Approximate values from a learned model for materials that may not exist (not first-principles results).

ML-r2SCAN+SOC run on tetragonal H4 Mo1 N6 Ni6 O8 Zn2 (I-42m, no. 121) finished: electronic band gap at the r2SCAN+SOC level = 0.8 eV
ML-r2SCAN+U run on monoclinic Al3 Cl1 F1 O4 (C2/c, no. 15) finished: density-of-states mass of conduction electrons = 4 m₀
ML-DFT (r2SCAN) run on Co2Ti3N3 (I4/mmm) finished: bare intraband plasma frequency ħω_p = 3.8 eV
ML-DFT (r2SCAN) run on cubic Cr1 Ni1 Ru2 (Fm-3m, no. 225) finished: vibrational free energy at 298 K = -5 meV per atom